Machine-learning estimates for real and hypothetical materials:

## Pt5InSi (#156)
ML-r2SCAN results
plasma frequency: 4.64 eV

## Fe5Rh4Pd (P4/mmm), (110) surface
ML-r2SCAN results
work function: 4.72 eV

## YSc2Bi2Te(10-13) surface (#194)
ML-RPBE results
adsorption energy of N by RPBE: -1.15 eV

## Al0.58Si0.38Ti0.04O0.909N0.534 glass
ML-r2SCAN results
remark: a learned potential made the glass
formation energy: -2.29 eV/atom

## InP/AlP0.25Sb0.75, strained to GaSb (001)
ML-HSE06 + SOC results
remark: this method failed a lab check
electron barrier from the first layer into the second: 0.62 eV

## Fm-3m Ac(111) on P63/mmc Ti(10-10)
ML-r²SCAN+rVV10 results
remark: this method failed a lab check
work of separation: 2.39 J/m²

## Lu2Be2GeO7(201) surface (#113), from the bulk band edges
ML-r2SCAN results
ionization potential: 6.90 eV

## K2Se3(110)/ZrSiO4(100) interface
ML-r²SCAN+rVV10 results
remark: this method failed a lab check
work of separation: 0.50 J/m²

## SiO2(0001) surface (#154)
ML-r2SCAN results
ionization potential: 8.79 eV

## Al8In3Ga4As15 (#3)
ML-r²SCAN+rVV10 results
mean electron mass: 0.142 electron masses

## YMoN3 (C2/c), Ni on Y's site
ML-r²SCAN with HSE06 band edges results
remark: further charges may be stable
transition level above valence band (+1/0): 0.65 eV

## amorphous Si78P10Mg6K6 oxide
ML-r2SCAN results
remark: a learned potential made the glass
static dielectric constant: 4.43